La3 Mg3 Pd1 Pt2 [P-62m]
functional: ML-r2SCAN
interband imaginary permittivity ε″ at 2 eV: 14

ordered Ba0.5Sr0.5Ag3Sb3 [P2/m]
functional: ML-r2SCAN+rVV10
interband imaginary permittivity ε″ at 0.5 eV: 29

Ca2 Ga3 Pd5 Zn5 [C2/m]
functional: ML-r2SCAN
volume-normalised absorption cross-section of a small spherical particle in water over 400–700 nm: 24 μm²/μm³

Pd2InAl [P4/mmm]
functional: ML-r2SCAN
visible light transmittance of a 10 nm film: 42 %

CaMg3 [Cmcm]
functional: ML-r2SCAN
interband imaginary permittivity ε″ at 1 eV: 38

In1 Mo2 O8 Re1 Zn2 [Cc]
functional: ML-r2SCAN+U
largest local moment: 1.6 μ_B

Bi1 Mg1 Zn4 [F-43m]
functional: ML-r2SCAN
solar absorptance of an opaque sample: 15 %

Ca2 Ga1 Ir2 Sc3 [R-3]
functional: ML-r2SCAN
speed of sound (longitudinal): 4.0 km s⁻¹